crystal, space group, theory, n
monoclinic WRhYO6, C2/m, "ML-r2SCAN+U, of the electrons alone, at long wavelengths", 2.4
triclinic Ti2Hf2SN4O, P-1, ML-r2SCAN meta-GGA, 3.0
CaSbVO6, P312, ML-r2SCAN meta-GGA, 2.2
hexagonal CrBeCd3S7, P6_3, ML-HSE06 hybrid DFT, 2.6
hexagonal BeO, P6_3mc, ML-HSE06 hybrid DFT, 1.7
rhombohedral PbAl4S8, R3m, "ML-HSEsol, of the electrons alone, at long wavelengths", 2.5
Ba3MnNb4Cr2O16, C2/m, ML-HSE06 hybrid DFT, 2.3
ZnAl2O2Se2, P1, ML-HSE06 hybrid DFT, 2.1
Li2ZrO3, Cc, ML-r2SCAN and r2SCAN+rVV10, 2.0
orthorhombic Li2RbKSO3, Pcca, ML-r2SCAN meta-GGA, 1.65
monoclinic SrS3, P2_1/m, ML-r2SCAN and r2SCAN+rVV10, 2.3
Au(BF4)F, P4/n, ML-HSE06 hybrid DFT, 1.7
tetragonal ordered Sr0.25Ca0.75SnN2, P-4, ML-r2SCAN meta-GGA, 2.4
BaVS3, Cc, ML-HSE06 hybrid DFT, 2.5
monoclinic ordered Mg0.5Zn0.5GeAs2, Pc, "ML-HSEsol, of the electrons alone, at long wavelengths", 3.2
monoclinic MgLa2GeO6, P2_1/c, ML-HSE06 hybrid DFT, 2.0
orthorhombic YTl3S3, Pmm2, "ML-HSEsol, of the electrons alone, at long wavelengths", 2.8
Mg4Ga3Al5O16, R32, "ML-HSE06, of the electrons alone, at long wavelengths", 1.7
half-Heusler PtDySb, -, ML-r2SCAN meta-GGA, 4.2
cubic Ge3As4, P-43m, ML-r2SCAN and r2SCAN+rVV10, 4.1
rhombohedral MgRa2TeO6, R-3m, ML-HSE06 hybrid DFT, 1.9
rhombohedral Pt2CsS3, R-3m, ML-r2SCAN and r2SCAN+rVV10, 2.7
monoclinic Ga2Sr3P4, C2/c, ML-HSE06 hybrid DFT, 2.8
monoclinic NiVMgNO7, P2_1, ML-r2SCAN+U and HSE06, 1.8